Machine-learning estimates, not calculations

[surrogate HSE06] bixbyite In2O3 (Ia-3), Be on In's site next to interstitial C: stabilization energy of the pair in Be_In(-1) + C_i(+4) → Be_In–C_i(+3) = 3.85 eV
[estimated HSE06] hafnon, HfSiO4, boron in place of one silicon atom paired with a phosphorus atom occupying an oxygen site: complex binding energy, B_Si(-1) + P_O(-1) → B_Si–P_O(-2) = -0.17 eV
[ML-predicted HSE06] HfZrO4 (Pc), Ta on Zr's site next to interstitial N, an ordered alloy: energy lowering upon pairing, Ta_Zr(0) + N_i(-1) → Ta_Zr–N_i(-1) = 0.35 eV
[estimated HSE06] silicon, 1NN complex of the Au_Si substitutional defect with a single Au atom replacing Si: binding energy (positive if they attract) (Au_Si(0) + Au_Si(0) → Au_Si–Au_Si(0)) = 1.57 eV
[ML-estimated HSE06] α-Al2O3, Zn on Al's site next to interstitial Fe: association energy for Zn_Al(0) + Fe_i(+3) → Zn_Al–Fe_i(+3) = 0.87 eV
[estimated HSE06] zinc-blende GaAs, complex of Ge replacing a Ga atom and a H interstitial: complex binding energy for total charge 0 = 0.75 eV
[ML-predicted HSE06] polar orthorhombic HfO2, complex of substitutional Li on the Hf sublattice and W replacing a Hf atom: binding energy (positive if they attract) (Li_Hf(-3) + W_Hf(0) → Li_Hf–W_Hf(-3)) = 0.17 eV
[estimated HSE06] monoclinic ZrO2, C at an interstitial site directly beside the Hf_Zr substitutional defect: binding energy with the Fermi level at the conduction band's bottom = 0.07 eV
[ML-estimated HSE06] InGaZnO4 (P2/m), Ag on Ga's site next to Hf on In's site, an ordered alloy: binding energy with the Fermi level at the valence band's top = -0.1 eV
[ML-estimated HSE06] rutile SnO2, Mn at a site normally held by Sn and an extra K atom between lattice sites side by side: binding energy (positive if they attract) (Mn_Sn(0) + K_i(+1) → Mn_Sn–K_i(+1)) = 0.23 eV
[estimated HSE06] β-Ga2O3 (C2/m), Cr interstitial as a nearest neighbour of In occupying one Ga site: binding energy (positive if they attract) (In_Ga(0) + Cr_i(+2) → In_Ga–Cr_i(+2)) = -0.01 eV
[ML-predicted HSE06] wurtzite AlN, substitutional Li on the Al site and an interstitial Al atom side by side: energy lowering upon pairing, Li_Al(-1) + Al_i(+3) → Li_Al–Al_i(+2) = 4.13 eV
[estimated HSE06] diamond, nearest-neighbor pair of a Zn_C substitution and an Al_C substitution: charge-conserving binding energy for Al_C(+1) + Zn_C(+1) → Al_C–Zn_C(+2) = 3.97 eV
[ML-predicted HSE06] BN (F-43m), nearest-neighbor pair of phosphorus in place of one nitrogen atom and carbon in place of one boron atom: binding energy (positive if they attract) (Fermi level at mid-gap) = 0.72 eV
[surrogate HSE06] 2H-MoS2 (P63/mmc), one S atom in place of a host Mo atom and I occupying one S site on neighbouring sites: fixed-charge binding energy (q = 0) = 0.86 eV
[estimated HSE06] alpha-quartz GeO2 (P3121), Ga on Ge's site next to interstitial Cu: binding energy (positive if they attract) (between neutral defects) = 4.99 eV